Surrogate-model predictions

| crystal | method | remark | result |
|---|---|---|---|
| film of IrO2(110) on Li3PO4(100) | surrogate r2SCAN+rVV10 | this method failed a lab check: work of separation | work of interfacial separation 1.23 J m⁻² |
| film of Nb2Se(001) on CaIr2P2(10-10) | surrogate r2SCAN+rVV10 | this method failed a lab check: work of separation | work of interfacial separation 1.56 J m⁻² |
| BeO(11−20) (wurtzite type)–Y(0001) interface | surrogate r2SCAN+rVV10 | this method failed a lab check: a work of adhesion's change between two substrates | work of separation (WoS) 1.2 J m⁻² |